Compound, Space group, Theory, Result
BaTiWSe6, P-31c, ML-r²SCAN, elastic constant (C33) 48 GPa
Na4MnGe2S7, No. 5, ML-r2SCAN and PBEsol+U, highest polar longitudinal frequency 424 cm-1